Surrogate-model predictions

ML-predicted r2SCAN+rVV10 gives Cd(0001) in contact with YB₂(10−11) (remark: this method has passed no lab check, and failed one on pairs that react) a W_sep of 1.7 J/m².
ML-predicted r2SCAN+rVV10 gives cubic Ta₃Al₂C(100)/cubic NbC(100) a W_sep of 3.4 J/m².